Formula & Space group & System & Method & Remark & Result \\
\hline
K3(B12H12)I & R-3m & - & ML-DFT (r2SCAN) & - & bulk modulus 17.3 GPa \\
(010)-oriented SiTa$_{2}$O$_{7}$ surface & P$\bar{1}$ & from the bulk band edges & ML-DFT (r2SCAN) & - & IP 8.32 eV \\
trigermanium tetranitride (Ge$_{3}$N$_{4}$) & P6$_{3}$/m & In substituting for Ge (In$_{Ge}$) & ML-hybrid DFT (HSE06) & further charges may be stable & acceptor ionization energy (−/0) 0.73 eV \\
TiN(001)/ilmenite-structured ZnTiO$_{3}$(0001) stack & - & - & ML-r²SCAN+rVV10 & this method failed a lab check & work of separation W$_{sep}$ 1.07 J/m^2 \\
molybdenum (Mo) & - & single copper impurity atom & ML-DFT (r2SCAN) & - & ΔH$_{sol}$ (elemental solute reference) 1.12 eV \\
(102)-oriented La$_{2}$YSi$_{2}$Au$_{2}$C surface & P4/mmm & - & ML-r²SCAN+rVV10 & - & work function Φ 3.29 eV \\
Ti$_{6}$SnMo$_{6}$Se$_{18}$ & P6$_{3}$/mcm & neutral Mo vacancy defect (Vac$_{Mo}$), Mo-rich & ML-DFT (r2SCAN) & - & formation enthalpy 1.45 eV \\
ScRh/diamond(111) Schottky junction & - & - & ML-r²SCAN with HSE06 band edges & this method failed a lab check & n-type barrier height 4.11 eV \\
Cs$_{2}$WF$_{7}$ & Pnma & - & ML-r²SCAN+U and HSE06 & - & ε$_{s}$ 6.48 \\
beta-thorium chloride & - & Mn substituting for Th (Mn$_{Th}$) & ML-r²SCAN+rVV10 with HSE06 band edges & further charges may be stable & acceptor ionization energy (−/0) 1.55 eV \\
PtF & P-3m1 & - & ML-r²SCAN+D4 & - & bulk modulus 65 GPa \\
1L-Sb$_{2}$Te$_{3}$/Zn(0001) & - & - & ML-r²SCAN+rVV10 with HSE06 band edges & this method failed a lab check & n-type barrier height -0.18 eV \\